## In3CuCa(001) surface (No. 51)
ML-r2SCAN meta-GGA results
workfunction: 3.6 eV

## AgSb2O4 (No. 59)
ML-r2SCAN meta-GGA results
rigidity modulus: 18 GPa

## Cu3POSe3 (No. 8), Cr-for-Cu substitution (CrCu), growth conditions giving the lowest defect formation energy
ML-r2SCAN with HSE06 band edges results
remark: further charges may be stable
midgap formation energy: 3.8 eV

## Fe6Ba8N7(010) surface (No. 15)
ML-r2SCAN meta-GGA results
workfunction: 2.3 eV

## ZrSiTe/1L-WSi2N4 contact
ML-r2SCAN+rVV10 with HSE06 band edges results
remark: this method failed a lab check
φBn: 1.9 eV

## yttrium trihydride (No. 227)
ML-HSE06 hybrid DFT results
estimated electronic band gap: 0.1 eV

## Ag2TaGe(105) surface (No. 139)
ML-r2SCAN meta-GGA results
surface energy per unit area: 1.1 J/m^2

## ZnY2N (No. 63), neutral Zn monovacancy (VZn), Zn-rich conditions
ML-r2SCAN meta-GGA results
ΔEf: 1.5 eV

## La3Ge7 (No. 65)
ML-r2SCAN meta-GGA results
resistivity ρ at 300 K: 97 micro-ohm cm

## Pd2BiNaO6 (No. 31)
ML-GW (G0W0@r2SCAN) results
estimated electronic band gap: 1.0 eV

## SrNiGa (P21/c)
ML-r2SCAN+rVV10 results
enthalpy of formation: -0.4 eV per atom

## lead(II) telluride (No. 225), F-for-Te substitution (FTe), growth conditions giving the lowest defect formation energy
ML-r2SCAN+rVV10 with HSE06 band edges results
remark: further charges may be stable
midgap formation energy: 0.9 eV

## gallium monoxide (No. 38)
ML-r2SCAN meta-GGA results
effective mass of electrons: 0.3 m₀

## MoSi2 (001) (I4/mmm)/CdBr2 (0001) (P6_3mc) [4H polytype]
ML-r2SCAN+rVV10 results
remark: this method failed a lab check
ideal work of separation: 0.3 J/m^2

## Rh5Sn6Fe2V8Sc24 (No. 1)
ML-r2SCAN meta-GGA results
incompressibility: 86 GPa

## Si3PtN(01-12) surface (No. 167)
ML-r2SCAN meta-GGA results
surface energy per unit area: 1.2 J/m^2